Surrogate-model predictions

Task: estimate the ML-r²SCAN+rVV10 result for Ti6O(0001) with a TiW(111) [bcc (111)] overlayer.
Answer: work of separation per unit area 4.7 J/m2

Q: What does ML-r²SCAN+rVV10 give for ZrW2(110) with a ThNi2(10-10) overlayer?
A: The work of separation per unit area is 5.34 J/m2.